ScGa2 in contact with SiGe (110) by ML-r²SCAN with HSE06 band edges (remark: this method failed a lab check) -> electron Schottky barrier 0.53 eV